{"compound": "cubic GaP(100) covered by cubic ScPd3(100)", "method": "ML-r2SCAN+rVV10 with HSE06 band edges", "remark": "this method failed a lab check", "n-type SBH [eV]": 1.50}
{"compound": "Ac2Ni2OsRuO12", "space_group": "P-1", "method": "ML-r2SCAN+U", "me* [mₑ]": 4.1}
{"compound": "SiAs2", "space_group": "Pbam", "system": "nitrogen on the arsenic site (N(As)), at the allowed chemical potentials that minimize its formation energy", "method": "ML-r2SCAN+rVV10 with HSE06 band edges", "remark": "further charges may be stable", "formation energy ΔEf with the Fermi level at the center of the bandgap [eV]": 1.62}
{"compound": "ZnCS", "space_group": "Fm-3m", "system": "interstitial Zn, in the growth that favours it most", "method": "ML-r2SCAN with HSE06 band edges", "remark": "further charges may be stable", "formation energy ΔEf with the Fermi level at the center of the bandgap [eV]": 2.33}
{"compound": "Pr6Sc4In8O27", "space_group": "C2", "method": "ML-r2SCANh", "remark": "without LO-TO splitting", "maximum zone-center phonon frequency (no LO-TO splitting) [1/cm]": 659}
{"compound": "Hf15Al28Ge16Ru7Au", "space_group": "Pmm2", "method": "ML-r2SCAN", "estimated band gap [eV]": 0.00}
{"compound": "CaB (001) surface", "space_group": "Cmcm", "method": "ML-r2SCAN", "E_surf [J/m²]": 0.57}
{"compound": "SrCa2In15Ru12Pt3", "space_group": "Immm", "method": "ML-r2SCAN", "formation enthalpy [eV/atom]": -0.25}
{"compound": "SrTiO3", "space_group": "C222_1", "system": "niobium on the titanium site (Nb(Ti))", "method": "ML-HSE06", "remark": "further charges may be stable", "transition level ε(0/+) measured from the VBM [eV]": 3.54}
{"compound": "Cu5NiSe4 (001) surface", "space_group": "P-4", "method": "ML-r2SCAN", "E_vac − EF [eV]": 5.15}
{"compound": "YPd3 on AlN(0001)", "method": "ML-r2SCAN with HSE06 band edges", "remark": "this method failed a lab check", "n-type SBH [eV]": 2.81}
{"compound": "amorphous Ga0.5Hf0.5O1.5N0.17 on GaN", "method": "ML-r2SCAN with hybrid band edges", "remark": "a learned potential made the glass; this method failed a lab check", "electron tunneling barrier [eV]": 1.26}
{"compound": "a-Hf0.65Ge0.11Si0.18S0.06", "method": "ML-r2SCAN", "remark": "a learned potential made the glass", "low-frequency dielectric constant": 17.8}
{"compound": "SrAg2GaAl", "space_group": "Imm2", "method": "ML-r2SCAN", "K0 [GPa]": 62}
{"compound": "AgRb3S8", "space_group": "R-3", "method": "ML-r2SCAN+rVV10", "K0 [GPa]": 22.1}
{"compound": "CsCu2TaSe4 (010) surface", "space_group": "Ama2", "method": "ML-r2SCAN+rVV10", "E_vac − E_VBM [eV]": 4.18}
{"compound": "Bi3WO7", "space_group": "C2", "method": "ML-PBEsol+U", "remark": "without LO-TO splitting", "maximum zone-center phonon frequency (no LO-TO splitting) [1/cm]": 785}
{"compound": "HgLu2O(ScO3)2", "space_group": "R32", "method": "ML-r2SCAN", "K0 [GPa]": 141}
{"compound": "In2SnS5", "space_group": "Cm", "method": "ML-r2SCAN+rVV10, quasi-harmonic to first order", "direction-averaged linear expansion coefficient αL(300 K) computed with the r2SCAN functional [×10⁻⁶ K⁻¹]": 10.1}
{"compound": "Dy3Zn11", "space_group": "Immm", "method": "ML-r2SCAN", "electrical resistivity at 300 K [μΩ-cm]": 32.6}
{"compound": "Al(001) deposited on C54-structured TiSi2(111)", "method": "ML-r2SCAN+rVV10", "remark": "this method failed a lab check", "ideal work of separation (W_sep) [J/m²]": 1.93}
{"compound": "TaMn2", "space_group": "Cmcm", "method": "ML-r2SCAN, from the Fermi surface", "directionally averaged Drude plasma energy [eV]": 2.26}
{"compound": "HfNiSb", "space_group": "P-6m2", "system": "neutral nickel vacancy defect (Vac(Ni)), Ni-rich limit", "method": "ML-r2SCAN+rVV10", "defect formation enthalpy ΔHf [eV]": 0.38}
{"compound": "a-As0.11Sb0.26Se0.63", "method": "ML-r2SCAN+rVV10", "remark": "a learned potential made the glass", "ΔEf [eV/atom]": -0.12}
{"compound": "a-Sn0.05Ge0.9S0.05", "method": "ML-r2SCAN+rVV10", "remark": "a learned potential made the glass", "elastic modulus (E) [GPa]": 77}
{"compound": "InAs0.4375P0.5625/AlAs0.8125P0.1875 on InP(001)", "method": "ML-HSE06+SOC", "remark": "this method failed a lab check", "hole barrier from InAs0.4375P0.5625 into AlAs0.8125P0.1875 [eV]": 0.25}
{"compound": "LaRhPtGe2", "space_group": "P4/nmm", "method": "ML-r2SCAN", "estimated band gap [eV]": 0.00}
{"compound": "Y4Hf2AgGa", "space_group": "Cmcm", "method": "ML-r2SCAN", "bare plasma frequency ωpl [eV]": 2.01}
{"compound": "PbHf2O6", "space_group": "C2/m", "method": "ML-r2SCANh", "remark": "without LO-TO splitting", "maximum zone-center phonon frequency (no LO-TO splitting) [1/cm]": 708}
{"compound": "Ti(10-10)/single-layer α-In2Se3 (tetrahedral In down) contact", "method": "ML-r2SCAN+rVV10", "rigid work of separation [J/m²]": 6.27}
{"compound": "interface of AlxGa1−xP (x = 0.8125) with AlAs, pseudomorphic on GaAs(001)", "method": "ML-HSE06+SOC", "remark": "this method failed a lab check", "hole barrier from Al0.8125Ga0.1875P into AlAs [eV]": -0.23}
{"compound": "MgFe2(CO3)4", "space_group": "P-1", "system": "neutral magnesium vacancy defect (Vac(Mg)), Mg-rich limit", "method": "ML-r2SCAN+U", "defect formation enthalpy ΔHf [eV]": 9.90}